Machine-learning estimates, not calculations

With surrogate r2SCAN+rVV10, we obtain for I41/amd Mo2N(001) on P-3m1 HfS2(0001) (remark: this method failed a lab check: work of separation) a work of separation W_sep of 1.4 J/m^2.
With surrogate r2SCAN+rVV10, we obtain for C2/m Ni3Sn4(001) on P63/mcm Mn5Ge3(10-10) a work of separation W_sep of 2 J/m^2.
With surrogate r2SCAN+rVV10, we obtain for trigonal CaSb2O6 (10-12) grown on tetragonal Cu2ZnGeS4 (001) a work of separation W_sep of 1 J/m^2.
Calculations on Sc (0001)/MnP-structured NiGe (011) with surrogate r2SCAN+rVV10 (remark: this method has passed no lab check, and failed one on pairs that react) yield a work of separation W_sep of 3.7 J/m^2.
With surrogate r2SCAN+rVV10, we obtain for P-3m1 HfS2(0001) on Fm-3m SrS(100) a work of separation W_sep of 0.4 J/m^2.
With surrogate r2SCAN+rVV10, we obtain for cubic VN (100) grown on fcc Pt (111) a work of separation W_sep of 2.7 J/m^2.
With surrogate r2SCAN+rVV10, we obtain for cubic BaSnO3 (100) grown on tetragonal LaOF (101) a work of separation W_sep of 1.3 J/m^2.
With surrogate r2SCAN+rVV10, we obtain for orthorhombic ScGe2 (010) grown on B2 VTc (110) a work of separation W_sep of 4.1 J/m^2.
With surrogate r2SCAN+rVV10, we obtain for rhombohedral PtTe (0001) grown on trigonal CaSb2O6 (10-11) (remark: this method failed a lab check: work of separation) a work of separation W_sep of 0.4 J/m^2.
With surrogate r2SCAN+rVV10, we obtain for pyrite-type PdSb2 (110) grown on TiO2 (110) (P4_2/mnm) (remark: this method failed a lab check: work of separation) a work of separation W_sep of 0.6 J/m^2.
With surrogate r2SCAN+rVV10, we obtain for orthorhombic CrB (010) grown on cubic BaSnO3 (100) (remark: this method failed a lab check: work of separation) a work of separation W_sep of 3.6 J/m^2.
With surrogate r2SCAN+rVV10, we obtain for cubic YN (100) grown on TiO2 (112) (I4_1/amd) a work of separation W_sep of 0.8 J/m^2.
Calculations on Fm-3m Co2MnSi(110) on I4/mmm TaNi2(110) with surrogate r2SCAN+rVV10 yield a work of separation W_sep of 4.4 J/m^2.
Calculations on L12 Ni3Si (111) grown on hexagonal Li3As (0001) with surrogate r2SCAN+rVV10 (remark: this method failed a lab check: work of separation) yield a work of separation W_sep of 1.3 J/m^2.
With surrogate r2SCAN+rVV10, we obtain for cubic Nb3Al2C (110) grown on cubic ZrO2 (110) (remark: this method failed a lab check: work of separation) a work of separation W_sep of 2.4 J/m^2.
With surrogate r2SCAN+rVV10, we obtain for V (110)/B-terminated aluminium diboride-structured VB2 (0001) (remark: this method has passed no lab check, and failed one on pairs that react) a work of separation W_sep of 6.7 J/m^2.
Calculations on bcc Nb (110) grown on orthorhombic TiGe2 (010) with surrogate r2SCAN+rVV10 yield a work of separation W_sep of 3.5 J/m^2.
Calculations on tetragonal TiAl3 (112) grown on orthorhombic TlAgTe (100) with surrogate r2SCAN+rVV10 (remark: this method failed a lab check: work of separation) yield a work of separation W_sep of 1 J/m^2.
With surrogate r2SCAN+rVV10, we obtain for cubic ScPt3 (100) grown on tetragonal WSi2 (110) a work of separation W_sep of 4.5 J/m^2.
Calculations on Cmcm ScGe(111) on P6222 NbSi2(0001) with surrogate r2SCAN+rVV10 yield a work of separation W_sep of 2.6 J/m^2.
Calculations on hexagonal Nb3S4 (10-10) grown on orthorhombic Ti9Se2 (010) with surrogate r2SCAN+rVV10 yield a work of separation W_sep of 1.8 J/m^2.
With surrogate r2SCAN+rVV10, we obtain for P4/mmm NbIr(100) on Cmcm Nb2B3(010) a work of separation W_sep of 4.8 J/m^2.
With surrogate r2SCAN+rVV10, we obtain for hexagonal ScB2 (11-20) grown on hexagonal WC (10-10) a work of separation W_sep of 4.3 J/m^2.
With surrogate r2SCAN+rVV10, we obtain for R-3m Ba2PCl(0001) on F-43m AlAs(111)A a work of separation W_sep of 0.7 J/m^2.
With surrogate r2SCAN+rVV10, we obtain for Ru (0001)/Sr-terminated orthorhombic perovskite-structured SrZrO3 (101) (remark: this method failed a lab check: a work of adhesion's change between two substrates) a work of separation W_sep of 1 J/m^2.
Calculations on Bi (0001)/B-type pentoxide-structured Nb2O5 (110) with surrogate r2SCAN+rVV10 (remark: this method failed a lab check: a work of adhesion's change between two substrates) yield a work of separation W_sep of 0.4 J/m^2.
Calculations on hexagonal NbAu2 (10-11) grown on scheelite CaWO4 (101) with surrogate r2SCAN+rVV10 (remark: this method failed a lab check: work of separation) yield a work of separation W_sep of 1.1 J/m^2.
Calculations on Pd (001)/scheelite-structured LiYF4 (112) with surrogate r2SCAN+rVV10 (remark: this method failed a lab check: a work of adhesion's change between two substrates) yield a work of separation W_sep of 0.5 J/m^2.
With surrogate r2SCAN+rVV10, we obtain for Fd-3m Si(110) on Fm-3m NaCl(110) a work of separation W_sep of 0.6 J/m^2.
Calculations on Pm-3m ZrRu(100) on C2/m In2Ge2O7(010) with surrogate r2SCAN+rVV10 (remark: this method failed a lab check: work of separation) yield a work of separation W_sep of 3.1 J/m^2.
With surrogate r2SCAN+rVV10, we obtain for cubic LaNi2 (111) grown on tetragonal TiGa3 (001) a work of separation W_sep of 2.4 J/m^2.
Calculations on Ag (001)/Mn5Si3-structured Ti5Si3 (10−10) with surrogate r2SCAN+rVV10 (remark: this method has passed no lab check, and failed one on pairs that react) yield a work of separation W_sep of 2.5 J/m^2.